{"formula": "Cs₃BNb₂O₈", "sg": "P3̄m1", "xc": "ML-r2SCAN shifted to the HSE06 gap", "zero-frequency electronic birefringence Δn(0)": 0.044}
{"formula": "TiGeSe₄", "sg": "Cmc2₁", "xc": "ML-r2SCAN+rVV10 shifted to the HSE06 gap", "zero-frequency electronic birefringence Δn(0)": 0.47}
{"formula": "Cs2Mo4O13", "sg": "P-1", "xc": "ML-r2SCAN+U shifted to the HSE06 gap", "zero-frequency electronic birefringence Δn(0)": 0.062}
{"formula": "AlTeF₄", "sg": "P2₁/c", "xc": "ML-r2SCAN+U+rVV10 shifted to the HSE06 gap", "zero-frequency electronic birefringence Δn(0)": 0.76}
{"formula": "MgPb3Br8", "sg": "R-3m", "xc": "ML-r2SCAN+rVV10 shifted to the HSE06 gap", "zero-frequency electronic birefringence Δn(0)": 0.090}
{"formula": "BiPS₄", "sg": "P2₁/m", "xc": "ML-r2SCAN+rVV10 shifted to the HSE06 gap", "zero-frequency electronic birefringence Δn(0)": 0.230}
{"formula": "TiRb₂PoCl₂", "sg": "P1̄", "xc": "ML-r2SCAN+rVV10 shifted to the HSE06 gap", "zero-frequency electronic birefringence Δn(0)": 0.42}
{"formula": "In₂Mg₂S₅", "sg": "R3m", "xc": "ML-r2SCAN+rVV10 shifted to the HSE06 gap", "zero-frequency electronic birefringence Δn(0)": 0.083}
{"formula": "Ca2CuMoO6", "sg": "R3", "xc": "ML-r2SCAN+U shifted to the HSE06 gap", "zero-frequency electronic birefringence Δn(0)": 0.101}
{"formula": "ZnRaOSe", "sg": "P6₃mc", "xc": "ML-r2SCAN shifted to the HSE06 gap", "zero-frequency electronic birefringence Δn(0)": 0.205}
{"formula": "Mn₈H₈Cl₂N₂", "sg": "P2₁/c", "xc": "ML-r2SCAN+rVV10 shifted to the HSE06 gap", "zero-frequency electronic birefringence Δn(0)": 0.085}
{"formula": "C9H11Cd2NO13", "sg": "P-1", "xc": "ML-r2SCAN+rVV10 shifted to the HSE06 gap", "zero-frequency electronic birefringence Δn(0)": 0.239}
{"formula": "SrMg2AsN", "sg": "Cmcm", "xc": "ML-r2SCAN shifted to the HSE06 gap", "zero-frequency electronic birefringence Δn(0)": 0.119}
{"formula": "Ir₂Sr₃Ra₃I₄O₈", "sg": "P1", "xc": "ML-r2SCAN shifted to the HSE06 gap", "zero-frequency electronic birefringence Δn(0)": 0.193}
{"formula": "Tl₃BrCl₂", "sg": "Immm", "xc": "ML-r2SCAN+rVV10 shifted to the HSE06 gap", "zero-frequency electronic birefringence Δn(0)": 0.0039}
{"formula": "Zr₂CrNa₂S₆", "sg": "C2/m", "xc": "ML-r2SCAN shifted to the HSE06 gap", "zero-frequency electronic birefringence Δn(0)": 0.72}
{"formula": "MnCrKF6", "sg": "C2/c", "xc": "ML-r2SCAN+U shifted to the HSE06 gap", "zero-frequency electronic birefringence Δn(0)": 0.0186}
{"formula": "Se₇H₁₀B₆", "sg": "P2₁", "xc": "ML-r2SCAN+rVV10 shifted to the HSE06 gap", "zero-frequency electronic birefringence Δn(0)": 0.172}
{"formula": "Cs₃HS₂O₈", "sg": "C2/m", "xc": "ML-r2SCAN shifted to the HSE06 gap", "zero-frequency electronic birefringence Δn(0)": 0.0255}
{"formula": "Ru₂CaSrO₈", "sg": "P3̄m1", "xc": "ML-r2SCAN shifted to the HSE06 gap", "zero-frequency electronic birefringence Δn(0)": 0.059}
{"formula": "LiFeNO₃Cl₃", "sg": "P2₁/c", "xc": "ML-r2SCAN shifted to the HSE06 gap", "zero-frequency electronic birefringence Δn(0)": 0.067}
{"formula": "CoSn₂V₃P₆O₂₄", "sg": "P1", "xc": "ML-r2SCAN+U shifted to the HSE06 gap", "zero-frequency electronic birefringence Δn(0)": 0.094}
{"formula": "KTl5O8", "sg": "C2/m", "xc": "ML-r2SCAN shifted to the HSE06 gap", "zero-frequency electronic birefringence Δn(0)": 0.070}
{"formula": "K3CeSb2S6", "sg": "C2/m", "xc": "ML-r2SCAN+rVV10 shifted to the HSE06 gap", "zero-frequency electronic birefringence Δn(0)": 0.173}